# Approximate values from a learned model for known or invented materials

crystal; space group; case; theory; remark; result
Fr2K2In3F13; Pmma; -; ML-HSE06; -; high-frequency dielectric constant 2.15
amorphous La46Al29Ti25 oxide; -; -; ML-r2SCAN; a learned potential made the glass; static relative permittivity 19.7
non-crystalline MgO–BaO–ZnO–Ta2O5 (62.5 mol% MgO, 17.7 mol% BaO, 15.6 mol% ZnO, 4.2 mol% Ta2O5); -; -; ML-r²SCAN+rVV10; a learned potential made the glass; per-atom formation energy -2.76 eV per atom
RbTiP2O7; P2_1/c; (100) facet, from the bulk band edges; ML-HSE06; -; ionization potential (IP) 5.59 eV